Values estimated by a neural network for real and hypothetical materials

[ML-r2SCAN+rVV10] triclinic C₁₄H₁₀O₄N₂ (P1̄, no. 2): mean electron effective mass = 4.9 m_e
[ML-DFT (r2SCAN)] amorphous Al74Si16Hf10 oxynitride with 39% N (remark: a learned potential made the glass): static dielectric constant = 10.2
[ML-r2SCAN+rVV10] C24H26N6O4 (P-1): predicted band gap = 2.64 eV
[ML-r2SCAN with HSE06 band edges] Dy4GaSbS9 (Aea2), S vacancy (remark: further charges may be stable; 4f levels left out): transition level above valence band (0/-1) = 2.54 eV
[ML-hybrid DFT (HSE06)] Ga₀.₀₈Ge₀.₀₉Se₀.₈₃ glass (remark: a learned potential made the glass): predicted gap without tail states = 2.09 eV
[ML-DFT (r2SCAN)] monoclinic Au₈Zn₂Al (C2/m, no. 12): shear modulus = 22.3 GPa
[ML-DFT (r2SCAN)] cubic Cu₅CdCr₂O₁₂ (Pn3̄, no. 201): predicted band gap = 0.16 eV
[ML-r2SCAN+rVV10] bilayer Ca2N (remark: this method failed a lab check): work of separation = 0.504 J/m²